| Compound | Symmetry | System | Method | Remark | Result |
|---|---|---|---|---|---|
| NbLaNaKO5 | P4/nmm | point defect Au_i, in the growth that favours it most | ML-r2SCAN with HSE06 band edges | further charges may be stable | formation energy for E_F in the middle of the band gap 2.70 eV |
| AgAl3Pu3Gd2 | Pmma | paired Ag-on-Gd and Gd-on-Ag antisites, charge: 0 | ML-DFT (r2SCAN) | - | energy required to interchange two atoms on nearby lattice sites 1.08 eV |
| amorphous Co67Ta19Nb14 alloy | - | - | ML-DFT (r2SCAN) | a learned potential made the glass | density ρ 11.09 g/cm3 |
| amorphous Ge37Sb3Te19Se41 | - | - | ML-r2SCAN+rVV10 | a learned potential made the glass | E 22.0 GPa |
| bilayer InSiTe3 | - | - | ML-r2SCAN+rVV10 | this method failed a lab check | work of separation 0.260 J m⁻² |
| amorphous Hf83P17 alloy | - | - | ML-DFT (r2SCAN) | a learned potential made the glass | density ρ 13.05 g/cm3 |
| a-Hf0.72Zr0.17Al0.08Si0.03O0.88N0.72 | - | - | ML-r2SCAN+rVV10 | a learned potential made the glass | E 162 GPa |
| GaBiSb2 | Pmc2_1 | - | ML-hybrid DFT (HSE06) | - | estimated electronic band gap 0.00 eV |
| Ba2Ge | Pnma | (101) surface, from the bulk band edges | ML-DFT (r2SCAN) | - | VBM depth below vacuum 2.27 eV |
| Be2Pd3 (0001) | P-3m1 | - | an ML model of the study of adsorption in HSE06+D4 (starting from r2SCAN+rVV10's structures) | - | HSE06-D4 E_ad of H -0.34 eV |
| Zn2Mg2La | P4/mmm | - | ML-DFT (r2SCAN) | - | estimated electronic band gap 0.00 eV |
| cubic HgF2(111) with a monoclinic Pt6Si5(001) overlayer | - | - | ML-r2SCAN+rVV10 | this method failed a lab check | work of separation 2.46 J m⁻² |